compound; symmetry; functional; result
CaMgSb2; I4/mmm; ML-r²SCAN+rVV10; intensity reflection coefficient at 450 nm 39 %
monoclinic LiTl₃S₂; C2/m; ML-HSE06; predicted E_gap with SO coupling 1.3 eV
hexagonal CuFe₂Zn₂Al₃La; P6/mmm; ML-r2SCAN; ωp,min 2.0 eV
cubic Pd₄Ag₆Sr; Pm3̄m; ML-r2SCAN; volume-normalised absorption cross-section of a small spherical particle in water over 700–1350 nm 6.4 μm²/μm³
monoclinic Cu₂SeSF₂; P2/m; ML-r2SCAN; ρ0λ along the best axis 16 ×10⁻¹⁶ Ω m²
Mg4Ga3Pt; R-3m; ML-r2SCAN; crystallographic density Dx 5.9 g/cc
Y10CrTe4Mo6Pt2; C2/m; ML-r²SCAN+rVV10; universal elastic anisotropy index 0.4
Nb4SiBi4; I4/m; ML-LDA; crystallographic density Dx 11 g/cc